Compound & Method & Remark & Predicted E$_{Tauc}$ [eV] \\
\hline
As$_{0.64}$Se$_{0.36}$ glass & ML-r2SCAN with HSE06's shift & a learned potential made the glass; this method failed a lab check & 1.21 \\
Ge-Se-As-Te glass (34 at.% Se, 13 at.% As and 10 at.% Te, balance Ge) & ML-r2SCAN with HSE06's shift & a learned potential made the glass; this method failed a lab check & 0.71 \\
S$_{0.41}$As$_{0.37}$Ga$_{0.12}$Ti$_{0.1}$ glass & ML-r2SCAN with HSE06's shift & a learned potential made the glass; this method failed a lab check & 1.35 \\
Sb$_{0.49}$S$_{0.28}$Zn$_{0.12}$Te$_{0.11}$ glass & ML-r2SCAN with HSE06's shift & a learned potential made the glass; this method failed a lab check & 0.56 \\
amorphous Fe41Si36P23 oxide & ML-r2SCAN with HSE06's shift & a learned potential made the glass; this method failed a lab check & 4.54 \\
Al$_{0.5}$Zr$_{0.26}$Si$_{0.24}$O$_{1.75}$ glass & ML-r2SCAN with HSE06's shift & a learned potential made the glass; this method failed a lab check & 5.61 \\
amorphous Si50Al19La19B12 oxide & ML-r2SCAN with HSE06's shift & a learned potential made the glass; this method failed a lab check & 6.61 \\
amorphous Al42Ta31Hf16Si11 oxide & ML-r2SCAN with HSE06's shift & a learned potential made the glass; this method failed a lab check & 5.02 \\
Ta$_{0.54}$Si$_{0.36}$Ti$_{0.1}$O$_{2.27}$ glass & ML-r2SCAN with HSE06's shift & a learned potential made the glass; this method failed a lab check & 4.70 \\
aluminum germanium silicon oxynitride glass (Al$_{0.66}$Ge$_{0.24}$Si$_{0.1}$O$_{0.906}$N$_{0.509}$) & ML-r2SCAN with HSE06's shift & a learned potential made the glass; this method failed a lab check & 4.21 \\
Se$_{0.56}$Ge$_{0.32}$Te$_{0.12}$ glass & ML-r2SCAN with HSE06's shift & a learned potential made the glass; this method failed a lab check & 1.26 \\
glassy Ti$_{0.56}$Ta$_{0.2}$Zn$_{0.18}$Ga$_{0.06}$ & ML-r2SCAN with HSE06's shift & a learned potential made the glass; this method failed a lab check & 2.79 \\
Si$_{0.62}$Ti$_{0.2}$Ba$_{0.18}$O$_{1.82}$ glass & ML-r2SCAN with HSE06's shift & a learned potential made the glass; this method failed a lab check & 4.61 \\
Hf-Mg-O glass (cation ratio Hf:Mg = 76:24) & ML-r2SCAN with HSE06's shift & a learned potential made the glass; this method failed a lab check & 5.56 \\
amorphous Sn78Si22 oxynitride with 43% N & ML-r2SCAN with HSE06's shift & a learned potential made the glass; this method failed a lab check & 2.27 \\
hafnium aluminum oxynitride glass (Hf$_{0.85}$Al$_{0.15}$O$_{0.903}$N$_{0.681}$) & ML-r2SCAN with HSE06's shift & a learned potential made the glass; this method failed a lab check & 3.45 \\
amorphous Cu68Al32 oxide & ML-r2SCAN with HSE06's shift & a learned potential made the glass; this method failed a lab check & 3.46 \\
amorphous Ir59B24Si17 oxide & ML-r2SCAN with HSE06's shift & a learned potential made the glass; this method failed a lab check & 3.94 \\
lanthanum hafnium oxynitride glass (La$_{0.72}$Hf$_{0.28}$O$_{0.736}$N$_{0.602}$) & ML-r2SCAN with HSE06's shift & a learned potential made the glass; this method failed a lab check & 2.96 \\
silicon zirconium oxynitride glass (Si$_{0.53}$Zr$_{0.47}$O$_{1.357}$N$_{0.429}$) & ML-r2SCAN with HSE06's shift & a learned potential made the glass; this method failed a lab check & 4.05 \\
amorphous Cu75Nb25 oxide & ML-r2SCAN with HSE06's shift & a learned potential made the glass; this method failed a lab check & 3.58 \\
Hf$_{0.53}$Al$_{0.38}$Ta$_{0.09}$O$_{1.86}$ glass & ML-r2SCAN with HSE06's shift & a learned potential made the glass; this method failed a lab check & 5.21 \\
Ge$_{0.77}$Zn$_{0.13}$Si$_{0.1}$O$_{1.87}$ glass & ML-r2SCAN with HSE06's shift & a learned potential made the glass; this method failed a lab check & 4.46 \\
amorphous Ti56Pb44 oxide & ML-r2SCAN with HSE06's shift & a learned potential made the glass; this method failed a lab check & 3.54 \\
Hf$_{0.5}$Al$_{0.32}$Si$_{0.18}$O$_{1.84}$ glass & ML-r2SCAN with HSE06's shift & a learned potential made the glass; this method failed a lab check & 5.81 \\
Sn$_{0.67}$W$_{0.21}$Zn$_{0.12}$O$_{2.09}$ glass & ML-r2SCAN with HSE06's shift & a learned potential made the glass; this method failed a lab check & 3.30 \\
Ti$_{0.5}$Al$_{0.2}$Ta$_{0.17}$Nb$_{0.13}$O$_{2.05}$ glass & ML-r2SCAN with HSE06's shift & a learned potential made the glass; this method failed a lab check & 4.17 \\
Zr$_{0.55}$Hf$_{0.39}$Al$_{0.06}$O$_{1.97}$ glass & ML-r2SCAN with HSE06's shift & a learned potential made the glass; this method failed a lab check & 5.20 \\
Nb$_{0.78}$Ta$_{0.22}$O$_x$ glass & ML-r2SCAN with HSE06's shift & a learned potential made the glass; this method failed a lab check & 4.18 \\
aluminum boron oxynitride glass (Al$_{0.75}$B$_{0.25}$O$_{0.475}$N$_{0.683}$) & ML-r2SCAN with HSE06's shift & a learned potential made the glass; this method failed a lab check & 4.50 \\
In$_{0.59}$Ge$_{0.24}$As$_{0.14}$Sb$_{0.03}$ glass & ML-r2SCAN with HSE06's shift & a learned potential made the glass; this method failed a lab check & 0.35 \\
Hf$_{0.88}$La$_{0.06}$Si$_{0.06}$O$_{1.97}$ glass & ML-r2SCAN with HSE06's shift & a learned potential made the glass; this method failed a lab check & 5.56 \\